Estimates, from a fitted model

Columns: ML-estimated Poisson's ratio; ML-estimated Debye characteristic temperature [K]; ML-estimated atomic volume [Å^3]; ML-estimated thermal conductivity λ [W/mK]
LuBr3 (lutetium tribromide) 0.28 140 33.2 1.48
Eu2 O7 Sc2 Sr1 0.26 460 13.25 3.52